Estimates, from a fitted model

For each compound: ML-estimated highest Γ-point phonon frequency [cm⁻¹]; ML-estimated formation enthalpy [eV/atom]; ML-estimated melting point [kelvin]; ML-estimated Debye temperature [kelvin]
Cs2Mn2CuC7N8 = 2105 -0.09 737 239
NaLaO2 = 446 -2.96 2023 380
BaLa2MgO5 = 637 -3.43 2087 391
Sr1.99Ca0.01Fe0.97Te0.89O6 (C2/m) = 761 -2.37 1830 445
Tb2MgMnO6 = 673 -3.21 2087 489
CeMg0.7Ni0.3AsO = 458 -2.21 1790 308
NbN2 = 841 -0.73 2021 710
AgBiI3.8F0.2 = 189 -0.43 628 107
Ge3TaS4F3 = 587 -1.32 788 214
KH8InN4 = 3325 -0.27 641 344
Ba2YInO6 = 696 -2.85 2143 402
Cs2LiMn(CO)6 = 1917 -1.20 937 279
La0.94Sr0.06CoO3 = 673 -2.57 1967 429
Pd0.9Cu0.1F2 = 493 -1.61 1064 263
VCrMoO6.85Se0.15 = 985 -2.16 1454 384
Y3AlN2 = 494 -1.44 2066 470
AsH3CNSeF9 = 2380 -1.50 317 193
O0.1S0.9 = 854 -0.16 350 190
BaSc2NiO5 = 783 -3.09 2231 442
K2PdSb2O7 = 779 -1.63 1322 320
Cs0.97K0.03TlV2O6 = 978 -2.20 957 223
ZnCu(CO3)2 = 1497 -1.48 1091 491
FeAsS3 = 422 -0.36 898 265
InCo3B4O12 = 1337 -2.06 1515 606
Gd2C3 = 1131 -0.38 2134 401
Tl2ZnCl4 = 264 -1.23 569 134
Y0.96Co0.04GaO3 = 694 -3.09 2073 539
Sn0.24Zr0.76SiO4 = 1043 -3.24 1999 628
La2Ir2O7 = 647 -2.30 1832 391
Tm2Cu3Si2 = 356 -0.61 1603 372